# Values estimated by a neural network for known or invented materials (not calculations)

compound; symmetry; functional; result
SrSn2F6; C2/c, monoclinic; ML-r2SCAN meta-GGA; highest polar longitudinal frequency 492 cm-1
C11H8BrN3O3; C222, orthorhombic; ML-r²SCAN+rVV10; hole density of states mass 7.9 m_e